ML estimates (not calculations)

1. amorphous MgO–SrO–SiO2–TiO2 (43 mol% MgO, 35 mol% SrO, 18 mol% SiO2, 4 mol% TiO2): an ML model of a learned potential density 3.58 g cm⁻³